Estimated by a model fitted to DFT

1. monoclinic HfO2 in P21/c, Nb substituting for Hf and the W_Hf substitutional defect on neighbouring sites: ML-estimated HSE06 (remark: shallow levels aren't counted) 0/-1 level relative to the VBM 4.49 eV
2. wurtzite GaN, Lu on Ga's site next to W on Ga's site: ML-predicted HSE06 binding energy for all-neutral constituents 0.23 eV
3. α-Al2O3, interstitial Be next to interstitial Cu: ML-HSE06 (remark: shallow levels aren't counted) E(+4/+3) − E_VBM 2.02 eV
4. monoclinic ZrO2, complex of barium in place of one zirconium atom and substitutional beryllium on the zirconium sublattice: ML-HSE06 (remark: shallow levels aren't counted) 0/-2 ionization level above the VBM 1.48 eV
5. 4H-SiC, Re on the Si sublattice next to Sc on the C sublattice: ML-estimated HSE06 (remark: shallow levels aren't counted) position of the +2/+1 level above the VBM 0.99 eV
6. beta-gallium sesquioxide in C2/m, substitutional Li on the Ga site complexed with a vanadium interstitial defect: estimated HSE06 hybrid DFT (remark: shallow levels aren't counted) (+1/0) charge transition level above the VBM 3.01 eV